A fitted model's guesses for materials that may not exist (not first-principles results).

strontium gold silicide Sr4Au3Si20 in Pm-3n, #223
functional: ML-r²SCAN
v_m: 3.52 km/s

intermetallic Sr13Ag2 in P-1, #2
functional: ML-r²SCAN
v_m: 1.69 km/s

HfZrTaCuO in R3
functional: ML-r²SCAN
v_m: 2.91 km/s

intermetallic SrGaCu4Pd in P63/mmc, #194
functional: ML-r²SCAN
v_m: 2.46 km/s

Eu5Te3O12Cl in P63/m, #176
functional: ML-r²SCAN
v_m: 2.32 km/s

Mn9Ni2Rh3 in I422
functional: ML-r²SCAN
v_m: 3.24 km/s

intermetallic SrYNi2In4 in Amm2, #38
functional: ML-r²SCAN
v_m: 2.44 km/s

CaSb10O10Se6 in C2/c
functional: ML-r²SCAN
v_m: 1.84 km/s

intermetallic VFeSn4 in Cmmm, #65
functional: ML-r²SCAN
v_m: 2.60 km/s

barium hafnium selenide BaHf2Se4 in P2/m, #10
functional: ML-r²SCAN+rVV10
v_m: 2.32 km/s

Zr3Ru2Pd in P4/mmm
functional: ML-r²SCAN
v_m: 2.77 km/s

double perovskite TiCoLa2O6
functional: ML-r²SCAN+U
v_m: 3.76 km/s

ZrGa3 in Pmmm
functional: ML-r²SCAN
v_m: 3.28 km/s

PdMoNi2Zn9V2 in P1, #1
functional: ML-r²SCAN
v_m: 2.97 km/s

Zn2GeS4 in I-42m, #121
functional: ML-r²SCAN+rVV10
v_m: 2.98 km/s

Mn3ClF5 in Cm, #8
functional: ML-r²SCAN+rVV10
v_m: 2.70 km/s